Rough figures, taken from calculations and perturbed at random

tungstenite (WS2) in P63/mmc, Cl_S-Mo_W pair | approximate HSE06 (remark: at or just beyond a band edge in HSE06) | 0/-1 level relative to the VBM: 1.26 eV
zinc-blende GaAs, Ga on As's site | approximate HSE06 | -1/-2 charge-state transition energy above the VBM: 0.73 eV